Q: What does ML-r2SCAN give for Sc3Ge in P42/n?
A: The longitudinal sound velocity v_L is 5.90 km/s.

Q: What does ML-r2SCAN give for K2PoTeO6 in Fm-3m?
A: The longitudinal sound velocity v_L is 6.30 km/s.

Task: estimate the ML-r2SCAN+rVV10 result for Ti3VS8 in R-3m.
Answer: longitudinal sound velocity v_L 4.50 km/s

Task: estimate the ML-r2SCAN result for CaLa3VCo16Ge3 in Cmcm.
Answer: longitudinal sound velocity v_L 4.62 km/s